- CuPd(110) on a CaMoO<sub>4</sub>(001) substrate: ML-r²SCAN+rVV10 with HSE06 band edges Schottky barrier to the conduction band 0.84 eV
- Rh in the Ni matrix (T = 400 K): ML-r²SCAN Gibbs energy of GB segregation -0.27 eV